The numbers that follow are not calculations or measurements: all are machine-learned estimates of what the specified method would give. Some random noise has been added.

Note that the surrogate HSE06 neutral-pair binding energy (positive when the pair is more stable than its separate neutral parts) for an extra Mn atom between lattice sites in the first coordination shell of the Sr_Zr substitutional defect in monoclinic ZrO2 is about 5.63 eV.
For a system consisting of the nearest-neighbour pair of one vanadium atom in an interstitial position and a single Zn interstitial in SnO, the surrogate HSE06 binding energy (energy released when two neutral defects form a neutral pair) is 0.8 eV.
Using surrogate r2SCAN, we find that the relaxed separation work for Ga(010) on TiO2(110) (rutile structure) with 3.5 atoms of Si per square nanometre between them (remark: not checked against measurements) is 0.8 J/m2.
Modelling the interface between Sn(100) and spinel-type ZnAl2O4(001) containing N at a coverage of 1.07 ML (remark: this method failed a lab check: a work of adhesion's change between two substrates) with surrogate r2SCAN+rVV10, one finds that the work of separation is about 0.3 J/m2.
In the surrogate HSE06 description of germanium with substitutional Ga on the Ge site sitting right next to substitutional Ba, the pair dissociation energy (energy needed to split the neutral pair into isolated neutral defects) is 0.5 eV.
Note on the Ce(001)/Zr-ended aluminium diboride-type ZrB2(0001) interface with 1.2e15 atoms/cm² of O (remark: not checked against measurements): relaxed work of separation with surrogate r2SCAN is 2.65 J/m².
The short answer is that the surrogate HSE06 defect-defect binding energy for Ag on the Ti sublattice paired with the Cu-on-Ti substitution at nearest-neighbour distance in TiO2 (P42/mnm) (remark: all defects neutral) is 0.14 eV.
Within surrogate HSE06, the defect-defect binding energy for the nearest-neighbour configuration of Mo at a site normally held by Cd and O at a site normally held by Te in zinc-blende CdTe (remark: all defects neutral) comes to about 0.92 eV.
The surrogate r2SCAN data give the best-site segregation energy (interface minus semiconductor interior) for a substitutional Se atom located at the Ge(001)/MnSi (FeSi type) boundary (remark: an idealized interface) as -2.40 eV.
The defect-pair binding energy (all species neutral, positive for attraction) that surrogate HSE06 assigns to a defect pair in MgO with the Cd_Mg substitutional defect next to the F_O substitutional defect is 1.6 eV.
We consider the 1NN complex of one Cd atom in place of a host Si atom with Nb substituting for Ge in SiGe, ordered as zinc blende (the real alloy is random) (remark: all defects neutral), for which the surrogate HSE06 binding energy is 0.92 eV.
Entry for an interface between PtSn (relaxed from COD 1539840) and Si(110) containing an interstitial Na atom (remark: an idealized interface): surrogate r2SCAN solute segregation energy (energy with the dopant at its preferred interface site less that with it in the semiconductor) = -1.68 eV.
